# A fitted model's guesses for real and hypothetical materials

formula & symmetry & theory & formation enthalpy [eV per atom] \\
\hline
Na4AgAuAs2 & C2/m & ML-r²SCAN & -0.51 \\
Zr$_2$Ge$_2$As & Amm2 & ML-r²SCAN & -0.85 \\
SrBiHBr6 & P-31c & ML-r2SCAN+rVV10 & -1.17 \\
sodium aluminium diphosphate & P2$_1$/c & ML-r2SCAN+U & -2.76 \\
intermetallic TbY$_2$TiCo$_4$ & P1 & ML-r²SCAN & -0.09 \\
Rb$_3$In(OH)$_6$ & R$\bar{3}$c & ML-r²SCAN & -1.42 \\
YHf(CN$_2$)$_2$N & P3 & ML-r2SCAN+rVV10 & -1.01 \\
MgCoPtGe (magnesium cobalt platinum germanide) & I4mm & ML-r²SCAN & -0.36 \\
Na$_4$PbGe$_2$Se$_6$ & C2 & ML-r2SCAN+rVV10 & -0.91 \\
NdPb₃SSe₁₀ & P6₃/mmc & ML-r2SCAN+rVV10 & -0.55 \\
BaB$_6$O$_4$N$_4$ & C2/c & ML-HSE & -2.01 \\
Ni5Se8 & F-43m & ML-r²SCAN & -0.32 \\
TiNbSn$_2$Sb$_2$ (titanium niobium tin antimonide) & P4mm & ML-r²SCAN & -0.29 \\
Cs$_4$CuTlP$_2$S$_8$ & C2 & ML-HSEsol & -0.90 \\
Ca2AgSn3F18 & Pm & ML-r²SCAN & -2.90 \\
BiOCl & P212121 & ML-r2SCAN+rVV10 & -1.42 \\